Surrogate-model predictions

With surrogate HSE06, we obtain for a lithium-on-gallium substitution complexed with an interstitial carbon atom in wurtzite gallium nitride (remark: shallow levels aren't counted) a (0/-1) defect level above the top of the valence band of 2.4 eV.
With surrogate r2SCAN, we obtain for the nitrogen–vacancy pair moving on the oxygen sublattice in wurtzite zinc oxide [P6₃mc] (charge state -1) a migration barrier of 2.63 eV.